# Machine-learning estimates

Compound	Theory	Remark	Predicted Tauc gap [eV]
amorphous zirconium titanium tungsten oxide (Ti/(Zr+Ti+W) = 0.29, W/(Zr+Ti+W) = 0.08)	ML-r2SCAN with HSE06's shift	a learned potential made the glass; this method failed a lab check	4.20